Learned estimates of DFT results for real and hypothetical materials.

Q: What does ML-r2SCAN, quasi-harmonic to first order give for SrPoO$_{3}$ in No. 9?
A: The mean linear thermal expansion coefficient at 300 K from r2SCAN is 12.0 ×10⁻⁶ K⁻¹.

Q: What does ML-r2SCAN+rVV10 give for HfMo$_{3}$Se$_{8}$ in No. 3?
A: The α$_{V}$/3 at 300 K is 8.5 ×10⁻⁶ K⁻¹.

Q: What does ML-r2SCAN+rVV10, quasi-harmonic to first order give for NaVTe$_{4}$ in No. 19?
A: The mean linear thermal expansion coefficient at 300 K from r2SCAN is 24.1 ×10⁻⁶ K⁻¹.

Task: estimate the ML-r2SCAN, quasi-harmonic to first order result for cobalt monogermanide in No. 62.
Answer: mean linear thermal expansion coefficient at 300 K from r2SCAN 10.9 ×10⁻⁶ K⁻¹